formula; functional; remark; effective work of adhesion min(W_sep, 2γ_metal) [J/m2]
Ni(001) on ReB2(11−20) (rhenium diboride structure); ML-r²SCAN+rVV10; this method failed a lab check; 5
CuAu(101) on Nb-ended NbB2(0001) (aluminium diboride structure); ML-r²SCAN+rVV10; this method failed a lab check; 2.8
Ru(0001)/Ti-terminated Ti₂SnC(0001) (211 MAX type) interface; ML-r²SCAN+rVV10; this method failed a lab check; 6
Sb(0001) on IrO2(100) (rutile structure); ML-r²SCAN+rVV10; this method failed a lab check; 0.7
Cu(001)/NaF(110) (rock salt type) interface; ML-r²SCAN+rVV10; this method failed a lab check; 0.6
Cd(0001) on Si2N2O(110) (sinoite structure); ML-r²SCAN+rVV10; this method failed a lab check; 0.9
Be(0001)/PdSi(011) (MnP type) interface; ML-r²SCAN+rVV10; this method failed a lab check; 2.3
Ag(001)/Mg₂SiO₄(100) (olivine type) interface; ML-r²SCAN+rVV10; this method failed a lab check; 0.8
RuAl(110)/Ta-terminated TaN(10−11) (tungsten carbide structure) interface; ML-r²SCAN+rVV10; this method failed a lab check; 4.4
Rh(001)/Sr-terminated SrHfO₃(101) (orthorhombic perovskite type) interface; ML-r²SCAN+rVV10; this method failed a lab check; 1.4
W(110)/C(001) (diamond structure) interface; ML-r²SCAN+rVV10; this method failed a lab check; 4.7
Ni(001)/B-terminated TiB₂(0001) (aluminium diboride type) interface; ML-r²SCAN+rVV10; this method failed a lab check; 6